Surrogate-model predictions

[estimated r²SCAN+rVV10] TiW(100) [bcc (100)]/MgSe(100) interface (remark: this method failed a lab check: work of separation): work of interfacial separation = 1.37 J/m^2
[estimated r²SCAN+rVV10] Nb3B2(100)/ZnV2O6(001) interface (remark: this method failed a lab check: work of separation): work of interfacial separation = 2.35 J/m^2
[estimated r²SCAN+rVV10] Fm-3m Pd(100) on F-43m BAs(100) (remark: this method failed a lab check: work of separation): work of interfacial separation = 3.6 J/m^2
[estimated r²SCAN+rVV10] Rh2P(111)/hexagonal YSi2(10-10) interface: work of interfacial separation = 2.71 J/m^2
[estimated r²SCAN+rVV10] Cmcm CaPtO3(110) on P2/c InNbO4(110): work of interfacial separation = 2.8 J/m^2
[estimated r²SCAN+rVV10] Fm-3m Ag(111) on Pmmn Cu3Al(100): work of interfacial separation = 2.41 J/m^2
[estimated r²SCAN+rVV10] Re(0001)–Zr-terminated CaZrO3(010) interface (remark: this method failed a lab check: a work of adhesion's change between two substrates): work of separation (WoS) = 1.58 J/m^2
[estimated r²SCAN+rVV10] Pt2Ge(10-11)/α-W(111) interface: work of interfacial separation = 4.66 J/m^2
[estimated r²SCAN+rVV10] NdSe2(100)/MgRh2O4(100) interface: work of interfacial separation = 2.36 J/m^2
[estimated r²SCAN+rVV10] BaPd(111)/CuTe(001) interface: work of interfacial separation = 0.96 J/m^2
[estimated r²SCAN+rVV10] SrSn(010)/Co2MnGa(110) interface: work of interfacial separation = 1.59 J/m^2
[estimated r²SCAN+rVV10] Pbcn FeAl3Si2(001) on I41/amd YSi2(001): work of interfacial separation = 2.38 J/m^2
[estimated r²SCAN+rVV10] YGe(001)/SrTl(110) interface: work of interfacial separation = 1.24 J/m^2
[estimated r²SCAN+rVV10] CuS(0001)/Li2AgSb(110) interface (remark: this method failed a lab check: work of separation): work of interfacial separation = 1.15 J/m^2
[estimated r²SCAN+rVV10] Immm Ti3B4(001) on P63/m Si3N4(11-20) (remark: this method failed a lab check: work of separation): work of interfacial separation = 3.06 J/m^2
[estimated r²SCAN+rVV10] orthorhombic perovskite BaTiO3(010)/RbF(100) interface: work of interfacial separation = 0.68 J/m^2
[estimated r²SCAN+rVV10] P63/mmc Tm(0001) on F-43m AlSb(100) (remark: this method failed a lab check: work of separation): work of interfacial separation = 2.28 J/m^2
[estimated r²SCAN+rVV10] SrAl4O7(100)/BeSiN2(100) interface: work of interfacial separation = 1.8 J/m^2
[estimated r²SCAN+rVV10] YSi(010)/Ca(110) interface: work of interfacial separation = 1.33 J/m^2
[estimated r²SCAN+rVV10] C2/m TaAs2(20-1) on Fm-3m AgCl(100) (remark: this method failed a lab check: work of separation): work of interfacial separation = 0.87 J/m^2
[estimated r²SCAN+rVV10] LuIr2(111)/InSe(0001) [P63/mmc] interface (remark: this method failed a lab check: work of separation): work of interfacial separation = 1.62 J/m^2
[estimated r²SCAN+rVV10] Ca3BN3(110)/CdP2(100) interface: work of interfacial separation = 0.77 J/m^2
[estimated r²SCAN+rVV10] Imma BaAg2(011) on Fm-3m Rh2P(110): work of interfacial separation = 1.85 J/m^2
[estimated r²SCAN+rVV10] α-W(100)/SrMg(100) interface: work of interfacial separation = 2.8 J/m^2
[estimated r²SCAN+rVV10] WN(10-10)/PtSn(10-10) interface: work of interfacial separation = 1.13 J/m^2
[estimated r²SCAN+rVV10] R-3m KNdS2(0001) on P-6m2 GaSe(0001): work of interfacial separation = 0.18 J/m^2
[estimated r²SCAN+rVV10] P6222 NbSi2(0001) on Fm-3m Ni(111): work of interfacial separation = 4.49 J/m^2
[estimated r²SCAN+rVV10] P63/mmc AuSn(10-10) on C2/c BiO2(100) (remark: this method failed a lab check: work of separation): work of interfacial separation = 1.77 J/m^2
[estimated r²SCAN+rVV10] LaRh2(110)/Ca3PN(110) interface (remark: this method failed a lab check: work of separation): work of interfacial separation = 1.93 J/m^2
[estimated r²SCAN+rVV10] I-42d CuGaSe2(110) on F-43m CdTe(110): work of interfacial separation = 0.24 J/m^2
[estimated r²SCAN+rVV10] WC(10-10)/Y3Ge5(001) interface: work of interfacial separation = 2.93 J/m^2
[estimated r²SCAN+rVV10] CdP2(100)/hexagonal BN(0001) interface: work of interfacial separation = 0.29 J/m^2